Values estimated by a neural network

1. a-ZrO2 with a Ta3Mo overlayer: ML-DFT (r2SCAN) (remark: a learned potential made the glass) unrelaxed work of separation 3.56 J/m²
2. Lu3Zr on amorphous Al2O3: ML-DFT (r2SCAN) (remark: a learned potential made the glass) unrelaxed work of separation 4.23 J/m²
3. a-HfO2 with a largely disordered PbTa overlayer: ML-DFT (r2SCAN) (remark: a learned potential made the glass) unrelaxed work of separation 0.88 J/m²
4. a-ZrO2 with a largely disordered La3Ru overlayer: ML-DFT (r2SCAN) (remark: a learned potential made the glass) unrelaxed work of separation 4.20 J/m²
5. a-ZrO2 with a crystalline Ta3MoN4 overlayer: ML-DFT (r2SCAN) (remark: a learned potential made the glass) unrelaxed work of separation 1.45 J/m²
6. a-HfO2 with an Y3Nb overlayer, interfacial oxygen 7 nm⁻²: ML-DFT (r2SCAN) (remark: a learned potential made the glass) unrelaxed work of separation 3.49 J/m²
7. BaGa on amorphous ZrO2: ML-DFT (r2SCAN) (remark: a learned potential made the glass) unrelaxed work of separation 2.39 J/m²
8. crystalline MoWC2 on amorphous Al2O3 with 4.5 O/nm² between them: ML-DFT (r2SCAN) (remark: a learned potential made the glass) unrelaxed work of separation 2.19 J/m²